Machine-learning estimates for possibly hypothetical materials

Within ML-RPBE, ThO3(100) (space group P2_1/c, No. 14) is found to have a RPBE adsorption energy of N of 2.35 eV. NbCd2SbO7 (space group P4_122, No. 91) was studied in ML-r²SCAN, where its shear modulus equals 77 GPa. the InGaAs (In fraction 0.375)–MgSSe (Se fraction 0.1875) heterointerface grown on Ge(110) was studied in ML-HSE06 with spin–orbit coupling (remark: this method failed a lab check), where its valence-band edge of In0.375Ga0.625As above that of MgS0.8125Se0.1875 equals 2.46 eV. melt-quenched amorphous (HfO2)0.7(SiO2)0.19(TiO2)0.11 was studied in ML-r2SCAN+rVV10 (remark: a learned potential made the glass), where its ΔEf equals -3.52 eV per atom.